Approximate values from a learned model:

| Crystal | Space group | Case | Theory | Remark | Result |
|---|---|---|---|---|---|
| Co3TiZrGe (100) surface | P4/mmm, tetragonal | - | ML-r2SCAN meta-GGA | - | E_surf 2.08 J/m^2 |
| Zr3Ra2S8 | C2/m, monoclinic | - | ML-r2SCAN meta-GGA | without LO-TO splitting | highest Γ-point phonon frequency 346 cm-1 |
| 1L ZrS2 on a Ta2Se electrode | - | - | ML-r2SCAN+rVV10 with HSE06 band edges | this method failed a lab check | electron Schottky barrier 0.26 eV |
| PuCrAgO6 | P-31c, trigonal | - | ML-r2SCAN meta-GGA | - | rigidity modulus 27.7 GPa |
| MnTaTe3 | P-1 | Mn and Ta on each other's sites, charge: 0 | ML-r2SCAN+rVV10 | - | defect formation energy E_form of a closely spaced antisite pair 1.16 eV |
| junction between In0.1875Ga0.8125As0.25Sb0.75 and AlAs0.25Sb0.75, (110) orientation, at the in-plane lattice constant of GaSb | - | - | ML-HSE06 with spin–orbit coupling | this method failed a lab check | valence band offset ΔEv (positive if lower in AlAs0.25Sb0.75) 0.44 eV |
| Al2CsI7 (001) surface | Pnma, orthorhombic | - | ML-r2SCAN meta-GGA | - | ionization potential (IP) 6.59 eV |
| AlInAs2 (100) [P-4m2] [zincblende (110)]/Na2Se (110) [Fm-3m] | - | - | ML-r2SCAN+rVV10 | this method failed a lab check | work of separation W_sep 0.83 J/m^2 |
| In6Se7 | P2_1/m, monoclinic | N incorporated on the Se sublattice (N_Se) | ML-r2SCAN+rVV10 with HSE06 band edges | further charges may be stable | E(-1/0) - E_VBM 0.01 eV |
| AlIn2YS6 | P2_1/c, monoclinic | - | ML-r2SCAN+rVV10 | - | mh* 1.70 m₀ |
| KHf2BTe2 | P-3 | - | ML-r2SCAN, quasi-harmonic to first order | - | average linear CTE at room temperature (r2SCAN) 12.5 ppm/°C |
| Na (110)/YF3 (001) interface | - | - | ML-r2SCAN+rVV10 | this method failed a lab check | work of separation W_sep 0.57 J/m^2 |
| junction between AlAs0.75P0.25 and Zn0.875Mg0.125S0.6875Te0.3125, (001) orientation, at the in-plane lattice constant of GaAs0.9375P0.0625 | - | - | ML-HSE06 with spin–orbit coupling | this method failed a lab check | valence band offset ΔEv (positive if lower in Zn0.875Mg0.125S0.6875Te0.3125) 0.08 eV |
| Nb3Mg deposited on a-ZrO2 | - | - | ML-r2SCAN meta-GGA | a learned potential made the glass | unrelaxed work of separation 2.43 J/m^2 |
| melt-quenched amorphous Al0.63Zr0.21Si0.16OxNy (N/(N+O) = 0.25) | - | - | ML-r2SCAN meta-GGA | a learned potential made the glass | static dielectric constant ε0 11.7 |
| Bi10Fe3O18 | C2/m, monoclinic | - | ML-r2SCAN meta-GGA | - | r2SCAN electronic dielectric constant 6.37 |
| BaKPO4 | P2_1/m, monoclinic | - | ML-r2SCAN meta-GGA | - | CBM effective mass 0.52 m₀ |
| MgCd3S4 | I-42m, tetragonal | Mg vacancy diffusion, ion charge: 2, path: the easiest | ML-HSE06 on a learned potential's paths | - | Em 1.37 eV |
| GaW2Si6 | C222, orthorhombic | - | ML-HSE06 hybrid DFT | - | estimated VBM–CBM gap 0.00 eV |
| YScN2 | I41/amd | - | ML-r2SCAN meta-GGA | - | rigidity modulus 137 GPa |
| amorphous In67Ga12Sn11Al10 oxide | - | - | ML-r2SCAN meta-GGA | a learned potential made the glass | static dielectric constant ε0 14.9 |
| Cd(0001) on Si3N4(10−10) (β-silicon nitride structure) | - | - | ML-r2SCAN+rVV10 | this method failed a lab check | work of separation W_sep 1.28 J/m^2 |
| melt-quenched amorphous Si0.77Sr0.23OxNy (N/(N+O) = 0.48) | - | - | ML-r2SCAN meta-GGA | a learned potential made the glass | static dielectric constant ε0 8.6 |
| melt-quenched amorphous As49S23Se24Si4 | - | - | an ML model of a learned potential | - | density 3.67 g/cm³ |